Estimates for ideal, clean interfaces

[ML-predicted r²SCAN+rVV10] R-3m Y2C(0001) on Pm-3m YPd3(111): work of separation = 2.76 J/m2